Estimated by a model fitted to DFT

surrogate HSE06 gives the first-neighbour pair formed by substitutional As on the Ge site and the Se-on-O substitution in rutile GeO2 a binding energy (positive if they attract) (As_Ge(+1) + Se_O(+1) → As_Ge–Se_O(+2)) of -0.25 eV. ML-HSE06 predicts that Zn at an In site next to interstitial Cl in zinc-blende InP has a binding energy with pair and constituents neutral of 1.66 eV. ML-HSE06 gives a defect pair of a vanadium interstitial defect and a substitutional phosphorus impurity at the hafnium site in monoclinic HfO2 [#14] a complex binding energy ((P_{Hf}–vanadium_{i})^{2-} formed from P_{Hf}^{-} + vanadium_{i}^{-}, positive = bound) of 2.21 eV. estimated HSE06 predicts that a nearest-neighbor pair of Li on the Hf site and C replacing a Hf atom in Hf0.5Zr0.5O2 in hafnia's polar orthorhombic form, with Hf and Zr in alternate (001) planes has a binding energy with the Fermi level at the conduction band's bottom of -1.18 eV. estimated HSE06 gives S in place of one C atom beside Bi in place of one C atom in diamond (C) a charge-conserving binding energy for Bi_C(-1) + S_C(0) → Bi_C–S_C(-1) of 2.45 eV. surrogate HSE06 predicts that a single Ca atom replacing Ga paired with substitutional Ba on the Ga site at nearest-neighbour distance in β-Ga2O3 [C2/m] has a binding energy of the complex formed via Ba_Ga(-1) + Ca_Ga(-1) → Ba_Ga–Ca_Ga(-2) of -0.17 eV. surrogate HSE06 gives a complex of an As atom occupying a Si site and a Pd_Si substitution in 4H-SiC a binding energy evaluated at the conduction band's bottom of 0.82 eV. ML-estimated HSE06 predicts that the first-neighbour pair formed by a single N vacancy and the S-on-N substitution in wurtzite GaN has a binding energy of the complex formed via S_N(+1) + v_N(0) → S_N–v_N(+1) of 0.42 eV. ML-HSE06 predicts that the 1NN complex of one Mg atom in place of a host Y atom with the Mg_Y substitutional defect in cubic Y2O3 [Ia-3] has a charge-neutral pair binding energy of 1.04 eV. surrogate HSE06 predicts that a complex of an interstitial Cu atom and substitutional W on the Al site at nearest-neighbour separation in α-Al2O3 has a binding energy (attraction positive) for W_Al(+3) + Cu_i(+2) → W_Al–Cu_i(+5) of -1.91 eV. ML-estimated HSE06 gives In substituting for La next to Se on the O site in hexagonal La2O3 [P-3m1] an energy lowering upon pairing, In_La(0) + Se_O(+4) → In_La–Se_O(+4) of 1.22 eV. surrogate HSE06 gives the C_N-Re_Si complex in β-Si3N4 an energy lowering upon pairing, C_N(-1) + Re_Si(-1) → C_N–Re_Si(-2) of -0.5 eV. ML-HSE06 predicts that an extra Si atom between lattice sites directly beside the Si_i defect in silicon has a charge-neutral pair binding energy of 3.64 eV. estimated HSE06 gives one Zr atom in place of a host Si atom directly beside a vacancy left by a missing O atom in zircon (ZrSiO4) a binding energy (Fermi level at mid-gap) of 0.85 eV. surrogate HSE06 gives substitutional S on the O sublattice paired with interstitial Cl in wurtzite ZnO an equilibrium binding energy at the valence band's top of -0.09 eV. ML-HSE06 gives In on Ga's site next to Sr on Ga's site in InGaZnO4 [P2/m] (an ordered alloy) a binding energy of the pair in charge state +1 of 0.03 eV. estimated HSE06 predicts that an Al atom occupying a Ga site paired with Al replacing a Ga atom in zinc-blende GaAs has a pair binding energy for a Fermi level at mid-gap of -0.04 eV. ML-HSE06 gives Mg occupying one Ca site immediately neighbouring the Ni interstitial in fluorite CaF2 a binding energy (positive if they attract) (between neutral defects) of 0.49 eV. ML-predicted HSE06 predicts that Al on W's site next to interstitial N in 2H-WS2 [P63/mmc] has a binding energy of the pair in charge state 0 of 1.41 eV. ML-predicted HSE06 gives a nearest-neighbor pair of substitutional Se on the O sublattice and Mg at a Si site in α-quartz SiO2 a binding energy (attraction positive) for Mg_Si(+1) + Se_O(+1) → Mg_Si–Se_O(+2) of 5.86 eV. ML-HSE06 predicts that an extra Cu atom between lattice sites in the first coordination shell of a single F interstitial in In0.5Ga0.5As, with In and Ga in alternate (001) planes (the real alloy is mostly random) has a complex binding energy, Cu_i(+1) + F_i(-1) → Cu_i–F_i(0) of 0.51 eV. ML-predicted HSE06 gives the B_Be-Lu_Be pair in bromellite (BeO) a binding energy (positive if they attract) (Fermi level at the valence band's top) of -0.4 eV. ML-predicted HSE06 gives an interstitial Na atom paired with Y occupying one Al site at nearest-neighbour distance in wurtzite AlN [P63mc] a pair binding energy (Y_Al(0) + Na_i(-1) → Y_Al–Na_i(-1)) of 0.74 eV. estimated HSE06 predicts that the nearest-neighbour configuration of Mn on the In sublattice and the C-on-O substitution in bixbyite In2O3 has a binding energy when E_F lies at the conduction band's bottom of 1.08 eV. surrogate HSE06 predicts that Sr in place of one Mo atom beside Fe in place of one Mo atom in 2H-MoS2 has a stabilization energy of the pair in Fe_Mo(0) + Sr_Mo(0) → Fe_Mo–Sr_Mo(0) of 0.34 eV. surrogate HSE06 predicts that Ba on Si's site next to N on Ge's site in SiGe, ordered as zinc blende (the real alloy is random) has an energy released by the reaction Ba_Si(-1) + N_Ge(0) → Ba_Si–N_Ge(-1) of 2.32 eV. estimated HSE06 predicts that Ga on the Zr sublattice as a nearest neighbour of Sn on the Zr sublattice in monoclinic ZrO2 has a binding energy (positive if they attract) (Ga_Zr(+1) + Sn_Zr(0) → Ga_Zr–Sn_Zr(+1)) of 0.3 eV. ML-predicted HSE06 predicts that hafnium on the gallium site next to a tin atom occupying a gallium site in zinc-blende GaP has a binding energy, neutral complex from neutral partners of -0.23 eV. estimated HSE06 predicts that C in place of one O atom paired with Cl in place of one O atom in rutile SnO2 [P42/mnm] has a charge-conserving binding energy for C_O(-1) + Cl_O(+1) → C_O–Cl_O(0) of 0.71 eV. surrogate HSE06 predicts that the first-neighbour pair formed by La substituting for B and a single P atom replacing B in cubic BN has a binding energy (attraction positive) for La_B(0) + P_B(-2) → La_B–P_B(-2) of 1.18 eV. estimated HSE06 predicts that S at an O site next to W replacing a Sn atom in α-SnO [P4/nmm] has a binding energy (positive if they attract) (between neutral defects) of 0.11 eV. estimated HSE06 predicts that a complex of a Nb atom occupying a Ge site and a Sb atom occupying a Ge site in germanium has an energy released by the reaction Nb_Ge(-1) + Sb_Ge(+1) → Nb_Ge–Sb_Ge(0) of 0.64 eV.